# Predictions of a model fitted to DFT for possibly hypothetical materials (not simulated directly)

ML-r²SCAN+rVV10 gives glassy Sn23.1Ge7.1In3.7O66 (remark: a learned potential made the glass) a Young's modulus of 113 GPa.